ML-r²SCAN predicts that Ag3TeSe (R32) has a compression modulus of 51.0 GPa. ML-r²SCAN predicts that YNiZn2 intermetallic (#63) has a compression modulus of 92 GPa. ML-vdW-DF-cx gives Ta5SeTe (#107) a heat of formation of -0.27 eV/atom. ML-r2SCAN+rVV10 with HSE06 band edges predicts that monoclinic CuAl(001)/trigonal BaMg2Bi2(0001) (remark: this method failed a lab check) has a Φ_Bn of 0.47 eV.